Task: estimate the ML-r2SCAN+rVV10 result for HfHgBr6(0001) surface (P-31c, no. 163).
Answer: ionization potential (IP) 7.38 eV

Task: estimate the ML-r²SCAN result for NbNiCs2S4(010) surface (Imm2, no. 44).
Answer: ionization potential (IP) 3.49 eV

Task: estimate the ML-r²SCAN result for ThCaAs2(10-14) surface (R-3m, no. 166).
Answer: ionization potential (IP) 4.19 eV

Task: estimate the ML-r²SCAN result for the (11-1) surface of LiInSi2O6 (C2/c).
Answer: ionization potential (IP) 7.12 eV

Task: estimate the ML-r2SCAN+rVV10 result for W6BaI16(001) surface (Cm, no. 8).
Answer: ionization potential (IP) 5.91 eV

Task: estimate the ML-r2SCAN+rVV10 result for the (001) surface of V2O5 (P4/nmm).
Answer: ionization potential (IP) 8.48 eV

Q: What does ML-r2SCAN+U give for the (110) surface of NiTiTeO6 (P42nm)?
A: The ionization potential (IP) is 7.45 eV.

Q: What does ML-r²SCAN give for the (10-14) surface of KIn(SeO4)2 (R-3)?
A: The ionization potential (IP) is 7.91 eV.

Q: What does ML-r²SCAN give for WAlLa2N5(102) surface (P2_1/m, no. 11)?
A: The ionization potential (IP) is 3.97 eV.

Q: What does ML-r²SCAN give for SbF3(110) surface (Imm2, no. 44)?
A: The ionization potential (IP) is 8.05 eV.

Q: What does ML-r2SCAN+rVV10 give for the (201) surface of BaHgPbSe4 (P4/nbm)?
A: The ionization potential (IP) is 5.25 eV.

Task: estimate the ML-r2SCAN+rVV10 result for ordered CaTe0.25S0.75(20-1) surface (P2_1/m, no. 11).
Answer: ionization potential (IP) 4.61 eV

Q: What does ML-r²SCAN give for ZrO2(110) surface (P4_2/mnm, no. 136)?
A: The ionization potential (IP) is 7.42 eV.

Q: What does ML-r2SCAN+rVV10 give for MoKSbSe5(100) surface (P2_1/c, no. 14)?
A: The ionization potential (IP) is 5.36 eV.

Task: estimate the ML-r2SCAN+rVV10 result for Mg2SiO4(110) surface (Imma, no. 74).
Answer: ionization potential (IP) 5.69 eV

Q: What does ML-r²SCAN give for In2AgAsSe2(001) surface (I-4m2, no. 119)?
A: The ionization potential (IP) is 5.48 eV.

Q: What does ML-r²SCAN give for the (01-12) surface of Ca3N2 (R-3c)?
A: The ionization potential (IP) is 2.96 eV.

Q: What does ML-r²SCAN give for C11H13BrO2Se(010) surface (Cc, no. 9)?
A: The ionization potential (IP) is 5.39 eV.

Q: What does ML-r²SCAN give for Cd2Mg2Ag2Tl3LiS10(041) surface (C222, no. 21)?
A: The ionization potential (IP) is 5.77 eV.

Q: What does ML-r²SCAN give for ordered Cs0.5K0.5CdReO5(001) surface (P4/nmm, no. 129)?
A: The ionization potential (IP) is 4.90 eV.

Q: What does ML-r²SCAN give for GePdI4(110) surface (Ibam, no. 72)?
A: The ionization potential (IP) is 6.04 eV.

Task: estimate the ML-r²SCAN result for Ga4In4Tl2Te19(103) surface (P-4, no. 81).
Answer: ionization potential (IP) 5.24 eV

Q: What does ML-r2SCAN+rVV10 give for ZrYO3Br(001) surface (C2/m, no. 12)?
A: The ionization potential (IP) is 7.54 eV.

Task: estimate the ML-r2SCAN+U+rVV10 result for ordered MnTl2Br0.5Cl3.5(110) surface (Cmcm, no. 63).
Answer: ionization potential (IP) 6.27 eV

Q: What does ML-r²SCAN give for the (001) surface of Ca3CdS4 (P4/mmm)?
A: The ionization potential (IP) is 5.18 eV.

Q: What does ML-r²SCAN give for TiAl2O5(013) surface (Pnma, no. 62)?
A: The ionization potential (IP) is 7.30 eV.

Task: estimate the ML-r2SCAN+rVV10 result for ZrNa2SeS2(101) surface (C2/m, no. 12).
Answer: ionization potential (IP) 5.44 eV

Task: estimate the ML-r2SCAN+rVV10 result for ordered PtSnSe0.5S0.5(011) surface (P2_1, no. 4).
Answer: ionization potential (IP) 5.18 eV

Q: What does ML-r²SCAN give for WGaLaO6(30-1) surface (P2_1/c, no. 14)?
A: The ionization potential (IP) is 7.01 eV.

Q: What does ML-r²SCAN give for BiCa2F(001) surface (P2_1/c, no. 14)?
A: The ionization potential (IP) is 3.42 eV.

Q: What does ML-r²SCAN give for Au2RaO2(101) surface (I4_1/amd, no. 141)?
A: The ionization potential (IP) is 3.57 eV.

Task: estimate the ML-r2SCAN+rVV10 result for Be2MgSe3(100) surface (C2/c, no. 15).
Answer: ionization potential (IP) 6.02 eV